Machine-learning estimates, not calculations

Task: estimate the ML-predicted r²SCAN+rVV10 result for Ibam Ba2ZnBi2(010) on P21/c TaON(100).
Answer: interface separation energy 1.07 J/m2

Q: What does ML-predicted r²SCAN+rVV10 give for the Mg(0001) [P6₃/mmc]/FeNi₃(111) [Pm3̄m] interface?
A: The interface separation energy is 2.73 J/m2.

Task: estimate the ML-predicted r²SCAN+rVV10 result for the NbB(010) [Cmcm]/HfO₂(101̄) [P2₁/c] interface (remark: this method failed a lab check: work of separation).
Answer: interface separation energy 2.54 J/m2

Q: What does ML-predicted r²SCAN+rVV10 give for the TiSb₂(110) [I4/mcm]/MnPt(001) [P4/mmm] interface?
A: The interface separation energy is 2.78 J/m2.

Task: estimate the ML-predicted r²SCAN+rVV10 result for the Ca(110) [Fm3̄m]/NbP(001) [I4₁md] interface.
Answer: interface separation energy 2.34 J/m2

Task: estimate the ML-predicted r²SCAN+rVV10 result for the Ti₅Si₃(101̄0) [P6₃/mcm]/Ti₃AlN(110) [Pm3̄m] interface.
Answer: interface separation energy 4.67 J/m2

Task: estimate the ML-predicted r²SCAN+rVV10 result for the LaBi(100) [Fm3̄m]/Cu(111) [Fm3̄m] interface.
Answer: interface separation energy 1.68 J/m2

Task: estimate the ML-predicted r²SCAN+rVV10 result for the ScGe₂(010) [Cmcm]/Zr₂Se(100) [Pnnm] interface.
Answer: interface separation energy 2.08 J/m2

Task: estimate the ML-predicted r²SCAN+rVV10 result for F-43m AlAs(110) on R-3m RbLaSe2(10-14).
Answer: interface separation energy 0.37 J/m2

Task: estimate the ML-predicted r²SCAN+rVV10 result for the W(110) [Pm3̄n]/Sc₂C(0001) [P3̄m1] interface.
Answer: interface separation energy 3.25 J/m2

Q: What does ML-predicted r²SCAN+rVV10 give for P-4m2 AlInP2(100) [zincblende (110)] on Pm-3m CsCl(110)?
A: The interface separation energy is 0.42 J/m2.

Q: What does ML-predicted r²SCAN+rVV10 give for Pm-3m NdCd(111) on F-43m ThNiSn(110) (remark: this method failed a lab check: work of separation)?
A: The interface separation energy is 2.14 J/m2.

Q: What does ML-predicted r²SCAN+rVV10 give for the SrHg(100) [Pm3̄m]/RuTe₂(100) [Pa3̄] interface (remark: this method failed a lab check: work of separation)?
A: The interface separation energy is 1.5 J/m2.

Q: What does ML-predicted r²SCAN+rVV10 give for the In(101) [I4/mmm]/NbRh₃(110) [Pm3̄m] interface?
A: The interface separation energy is 3.87 J/m2.

Task: estimate the ML-predicted r²SCAN+rVV10 result for the HfW₂(100) [Fd3̄m]/Bi₂GeO₅(110) [Cmc2₁] interface (remark: this method failed a lab check: work of separation).
Answer: interface separation energy 3.5 J/m2

Task: estimate the ML-predicted r²SCAN+rVV10 result for P4/nmm BaHBr(001) on F-43m HoAuSn(110).
Answer: interface separation energy 0.61 J/m2

Task: estimate the ML-predicted r²SCAN+rVV10 result for the IrGe(011) [Pnma]/CaCN₂(011̄2) [R3̄m] interface (remark: this method failed a lab check: work of separation).
Answer: interface separation energy 1.05 J/m2

Task: estimate the ML-predicted r²SCAN+rVV10 result for the V₂B₃(010) [Cmcm]/Pd₃B(110) [Pnma] interface.
Answer: interface separation energy 3.96 J/m2

Task: estimate the ML-predicted r²SCAN+rVV10 result for Fm-3m Pb(100) on R-3m MgCN2(01-12) (remark: this method failed a lab check: work of separation).
Answer: interface separation energy 0.34 J/m2

Q: What does ML-predicted r²SCAN+rVV10 give for the LaAlO₃(011̄2) [R3̄c]/ZnGeN₂(010) [Pna2₁] interface?
A: The interface separation energy is 2.1 J/m2.

Task: estimate the ML-predicted r²SCAN+rVV10 result for the MoSe₂(0001) [P6₃/mmc]/ScF₃(100) [Pm3̄m] interface.
Answer: interface separation energy 0.23 J/m2

Task: estimate the ML-predicted r²SCAN+rVV10 result for La(001) deposited on V-terminated V₃Si(111) (remark: this method has passed no lab check, and failed one on pairs that react).
Answer: work of interfacial separation per unit area 2.75 J/m2

Task: estimate the ML-predicted r²SCAN+rVV10 result for P4/nmm Ta2Se(001) on P4/mmm FePt(001).
Answer: interface separation energy 1.73 J/m2

Task: estimate the ML-predicted r²SCAN+rVV10 result for Rh(111) deposited on graphite-type C(0001) (remark: this method failed its lab check).
Answer: work of interfacial separation per unit area 0.83 J/m2

Q: What does ML-predicted r²SCAN+rVV10 give for I41/a CaWO4(112) on Fm-3m Xe(111)?
A: The interface separation energy is 0.17 J/m2.

Q: What does ML-predicted r²SCAN+rVV10 give for P21/m ZrS3(001) on Fm-3m BaF2(110)?
A: The interface separation energy is 0.27 J/m2.

Task: estimate the ML-predicted r²SCAN+rVV10 result for Cd(0001) deposited on La₂SiO₅(100) (remark: this method failed a lab check: a work of adhesion's change between two substrates).
Answer: work of interfacial separation per unit area 0.69 J/m2

Task: estimate the ML-predicted r²SCAN+rVV10 result for the InP(110) [F4̄3m]/CuInSe₂(101) [I4̄2d] interface.
Answer: interface separation energy 0.73 J/m2

Task: estimate the ML-predicted r²SCAN+rVV10 result for the SrS(100) [Fm3̄m]/TlF₃(010) [Pnma] interface.
Answer: interface separation energy 1.14 J/m2

Task: estimate the ML-predicted r²SCAN+rVV10 result for the NaMgF₃(010) [Pnma]/InP(110) [F4̄3m] interface.
Answer: interface separation energy 0.33 J/m2

Q: What does ML-predicted r²SCAN+rVV10 give for the BaZnOS(110) [Cmcm]/Pr₂O₂Se(0001) [P3̄m1] interface?
A: The interface separation energy is 1.12 J/m2.

Task: estimate the ML-predicted r²SCAN+rVV10 result for the TaN(101̄0) [P6̄2m]/RuAl(100) [Pm3̄m] interface.
Answer: interface separation energy 5.67 J/m2